Wherever a method is named below, the value is a machine-learned estimate of what it would give, not a calculation or measurement. Some random noise has been added.

The surrogate HSE value of the Eb for neutral defects (> 0 is attractive) for Mo on In's site next to interstitial Pd in bixbyite In2O3 (Ia-3) is about 0.2 eV.
Applied to Ag on Si's site next to interstitial S in zinc-blende SiGe (F-43m, an ordered alloy), surrogate HSE gives the binding energy of the complex for neutral defects (energy released on pairing) as 0.70 eV.
The surrogate r²SCAN number for the interfacial segregation energy of an interstitial chlorine atom located at the Si(111)/TiGe2 boundary (remark: an idealized interface) is -1.9 eV.
With surrogate r²SCAN, the interface segregation energy (referenced to the dopant inside the semiconductor, negative if the best interface site attracts it) for boron at a site normally held by Si at the junction of Zr5Ge3 and Si(110) (remark: an idealized interface) is about -1.65 eV.
Based on surrogate HSE, the incremental binding energy (separate cluster and interstitial minus the combined complex, all neutral) for an extra platinum atom between lattice sites trapped by a vacancy whose nearest neighbours include three Al in diamond cubic silicon (Fd-3m) is estimated at 3.7 eV.
The short answer is that the surrogate r²SCAN interface segregation energy for chlorine at an interstitial site at the interface of Co on Si(001) (remark: an idealized interface) is about -3.44 eV.
The binding energy of the complex (positive = bound) for neutral defects obtained with surrogate HSE for substitutional Cd on the Ga site paired with substitutional Te on the O site in IGZO (P2/m, an ordered alloy) is 1.3 eV.
This section concerns a vacancy of O next to Pt on Si's site in HfSiO4 (I41/amd), whose E_bind for neutral defects (> 0 is attractive) in surrogate HSE is 6.2 eV.
Evaluating the work of separation (relaxed, with the impurity staying on whichever surface gives the lower energy) for the Cu(111)/Sc-terminated ScB2(0001) interface after the addition of a sheet density of 6.5e14 hydrogen atoms per cm² (remark: this method has passed no lab check, and failed one on pairs that react) with surrogate r2SCAN+rVV10 gives 2.58 J m⁻².
The surrogate HSE data give the binding energy of the complex (neutral pair from neutral constituents, positive if bound) for Sb on C's site next to interstitial Na in 3C-SiC (F-43m) as 0.9 eV.
Estimated pair dissociation energy (energy needed to split the neutral pair into isolated neutral defects) for the first-neighbour pair formed by an added titanium atom on top of the layer and a single copper adatom in monolayer WSe2 (surrogate HSE): 1.30 eV.
Our surrogate HSE estimate of the stepwise interstitial binding energy for interstitial hydrogen bound to the dopant-decorated vacancy Be3V in diamond cubic Si (remark: all defects neutral) is 2.85 eV.
Next is Pt7Cu (relaxed from COD 9017665) on Si(110) with the nitrogen interstitial at the interface (remark: an idealized interface), where surrogate r²SCAN puts the energy of segregation (dopant at the optimal interface site minus dopant in the semiconductor) at about -1.8 eV.
Checked the surrogate HSE binding energy (separated minus paired, all defects neutral) for a defect pair in monolayer MoSe2 with one gold atom adsorbed on the sheet next to one lithium atom adsorbed on the sheet and got 2.1 eV.
In this work, the binding energy (positive if they attract) (between neutral defects) for a Hf(Ge)-Ti(Ge) pair in diamond-cubic Ge (Fd3̄m) at the surrogate HSE level is 1.48 eV.
Question: For the CuAl/Si(001) heterointerface hosting zinc at an interstitial site (remark: an idealized interface), what is the interfacial segregation energy (energy at the preferred interface site, taking the semiconductor interior as zero) in surrogate r²SCAN? Answer: -1.8 eV.
The table lists the surrogate HSE binding energy (positive if they attract) (between neutral defects) for the Au_i-Sn_Ge associate in Ge as about 0.2 eV.
In the surrogate HSE description of the Tiᵢ–Li(In) complex in bixbyite In₂O₃ (#206), the binding energy (positive if they attract) (between neutral defects) is 8.4 eV.
